Estimates for ideal, clean interfaces

At the ML-estimated r2SCAN+rVV10 level, the orthorhombic Cu₂GeTe₃ (010)/cubic Mo₃Ge (100) interface shows a work of separation of 2.5 J/m².
According to ML-estimated r2SCAN+rVV10, Fd-3m ZnGa2O4(100) on P4/nmm PrSF(001) has a work of separation of 1.74 J/m².
According to ML-estimated r2SCAN+rVV10, Fm-3m Ca(111) on Fm-3m HfC(100) has a work of separation of 1.67 J/m².
At the ML-estimated r2SCAN+rVV10 level, the fcc Pb (100)/hexagonal CaAgAs (101̄0) interface (remark: this method failed a lab check: work of separation) shows a work of separation of 1.21 J/m².
According to ML-estimated r2SCAN+rVV10, Pmn21 AgCd2GaS4(010) on P-3m1 La2O3(0001) has a work of separation of 0.92 J/m².
At the ML-estimated r2SCAN+rVV10 level, the α-Ga (111)/orthorhombic CrB (010) interface shows a work of separation of 3.99 J/m².
According to ML-estimated r2SCAN+rVV10, the bcc Mo (111)/rhombohedral Sr₂NBr (101̄4) interface (remark: this method failed a lab check: work of separation) has a work of separation of 1.81 J/m².
At the ML-estimated r2SCAN+rVV10 level, the tetragonal TiGa₃ (112)/β-Ta₂N (101̄0) interface shows a work of separation of 3.68 J/m².
According to ML-estimated r2SCAN+rVV10, C2/m Ni3Sn4(001) on F-43m CdS(110) (remark: this method failed a lab check: work of separation) has a work of separation of 0.95 J/m².
According to ML-estimated r2SCAN+rVV10, the orthorhombic SrHfO₃ (010)/orthorhombic SiSe₂ (110) interface has a work of separation of 0.35 J/m².
According to ML-estimated r2SCAN+rVV10, C2/m TaAs2(20-1) on Pnma GeS(100) (remark: this method failed a lab check: work of separation) has a work of separation of 0.55 J/m².
At the ML-estimated r2SCAN+rVV10 level, the tetragonal FeNi (101)/hexagonal Ti (0001) interface shows a work of separation of 4.79 J/m².
At the ML-estimated r2SCAN+rVV10 level, the cubic YB₆ (111)/rhombohedral La₄Ti₃O₁₂ (0001) interface (remark: this method failed a lab check: work of separation) shows a work of separation of 1.45 J/m².
At the ML-estimated r2SCAN+rVV10 level, the orthorhombic RuB₂ (001)/antifluorite Li₂O (111) interface (remark: this method failed a lab check: work of separation) shows a work of separation of 1.52 J/m².
At the ML-estimated r2SCAN+rVV10 level, Pm-3n Mo3Ge(100) on P63/mmc Os(10-11) shows a work of separation of 5.38 J/m².
At the ML-estimated r2SCAN+rVV10 level, the cubic HfN (100)/monoclinic CuNbO₃ (021) interface (remark: this method failed a lab check: work of separation) shows a work of separation of 2.07 J/m².